tetragonal tungsten trioxide (001) contacted by cubic yttrium phosphide (100) / ML-r2SCAN+rVV10 with HSE06 band edges (remark: this method failed a lab check) / E$_{c}$ − E$_{F}$ at the interface: -0.57 eV
P6/mmm NbB2(10-11) on Cmcm KCuO2(110) / ML-r2SCAN+rVV10 with HSE06 band edges (remark: this method failed a lab check) / E$_{c}$ − E$_{F}$ at the interface: 0.52 eV